Surrogate-model predictions for materials that may not exist (not calculations)

Calculations on ScCo2Si4 (space group P-6) with ML-r2SCAN yield an interband ε2 (1.5 eV) of 20.3.
With ML-r2SCAN, we obtain for Mg₈Au₂In (space group C2/m, No. 12) an interband ε2 (1.5 eV) of 33.3.
With ML-r2SCAN, we obtain for CaIn₂Ge (space group P4/mmm, No. 123) an interband ε2 (1.5 eV) of 28.7.
With ML-r2SCAN, we obtain for Ru5PdAl6 (space group Cmmm) an interband ε2 (1.5 eV) of 6.17.
With ML-r2SCAN, we obtain for TbCoGe (space group Pnma, No. 62) an interband ε2 (1.5 eV) of 19.9.
Calculations on MgRh₆In₅ (space group Cmmm, No. 65) with ML-r2SCAN yield an interband ε2 (1.5 eV) of 21.6.
With ML-r2SCAN, we obtain for Ti2Cu2P3 (space group C2/m) an interband ε2 (1.5 eV) of 22.3.
With ML-r2SCAN, we obtain for Co₂PIr₈RuRh₄ (space group P3̄1m, No. 162) an interband ε2 (1.5 eV) of 53.5.
Calculations on ZnNb₆Ru (space group I4/mmm, No. 139) with ML-r2SCAN yield an interband ε2 (1.5 eV) of 43.4.
Calculations on Au₉Ga₃B₄ (space group P6̄2c, No. 190) with ML-r2SCAN yield an interband ε2 (1.5 eV) of 30.5.
Calculations on LaSc₃Ni₂Sn₂N₄ (space group Pmmn, No. 59) with ML-r2SCAN yield an interband ε2 (1.5 eV) of 11.2.
Calculations on Sc₂Cu₃Ru (space group P6₃/mmc, No. 194) with ML-r2SCAN yield an interband ε2 (1.5 eV) of 30.9.
With ML-r2SCAN, we obtain for SrSnLa₂Ru (space group P4/mmm, No. 123) an interband ε2 (1.5 eV) of 19.4.
Calculations on Ti₂Be₃Ga (space group R3̄m, No. 166) with ML-r2SCAN yield an interband ε2 (1.5 eV) of 24.8.
With ML-r2SCAN, we obtain for ordered NbIn₀.₈Al₀.₂ (space group P4/mmm, No. 123) an interband ε2 (1.5 eV) of 22.9.
With ML-r2SCAN, we obtain for RuVMoGa (space group P4mm) an interband ε2 (1.5 eV) of 35.7.
Calculations on Y₃Co₂Se (space group P4/mmm, No. 123) with ML-r2SCAN yield an interband ε2 (1.5 eV) of 14.4.
With ML-r2SCAN, we obtain for Hf8CuZn2 (space group C2/m) an interband ε2 (1.5 eV) of 30.1.
With ML-r2SCAN, we obtain for ScMg₃Pd₁₂ (space group P4/mmm, No. 123) an interband ε2 (1.5 eV) of 16.4.
With ML-r2SCAN, we obtain for La₃ZnSn₃Ge₂ (space group P6̄2m, No. 189) an interband ε2 (1.5 eV) of 29.8.
With ML-r2SCAN, we obtain for CoRu₂Pd (space group P6/mmm, No. 191) an interband ε2 (1.5 eV) of 57.7.
With ML-r2SCAN, we obtain for Sr₃Ta₇Al₃Si₄ (space group P6/mmm, No. 191) an interband ε2 (1.5 eV) of 20.2.
Calculations on HfCrAl4 (space group Pmma) with ML-r2SCAN yield an interband ε2 (1.5 eV) of 31.1.
With ML-r2SCAN, we obtain for Ta₆CoAs₂ (space group P6̄2m, No. 189) an interband ε2 (1.5 eV) of 31.5.